None of the values below was calculated or measured; each is a machine-learned estimate of what the named method would yield. Some random noise has been added.

We report the estimated HSE06 association energy (neutral pair from neutral constituents, > 0 is attractive) for the complex formed by an Y substitutional and a Hf interstitial in silicon as 2.52 eV.
The entry for the S3NV cluster in Si-I records the estimated HSE06 total neutral-cluster binding energy as 10.65 eV.
Based on estimated HSE06, the E<sub>bind</sub> (isolated defects minus complex) for neutral defects for the (H<sub>Ge</sub>–Sr<sub>Ge</sub>) defect complex in germanium is estimated at 2.7 eV.
Q: What is the estimated HSE06 pairing energy (neutral pair from neutral constituents, positive if bound) for a C interstitial defect paired with a Na interstitial defect in diamond cubic Si (Fd-3m)? A: about 1.4 eV.
Question: For the Cr_Ge-Co_Si associate in zinc-blende Si0.5Ge0.5 (compositionally ordered alloy), what is the binding energy (positive if they attract) (between neutral defects) in estimated HSE06? Answer: about 1.3 eV.
